# Predictions of a model fitted to DFT for known or invented materials (not simulated directly)

Cu2CdSnTe4(101)/platinum manganese (101) / ML-r2SCAN+rVV10 (remark: this method failed a lab check) / work of separation 1.71 J m-2
monoclinic KLaSiS4 (space group P21), (101) facet / ML-r2SCAN / VBM depth below vacuum 5.28 eV